{"formula": "LiHf₂Mn₄Al₂Au", "sg": "No. 123", "xc": "ML-r2SCAN meta-GGA", "degree of spin polarisation at the Fermi energy [%]": -16}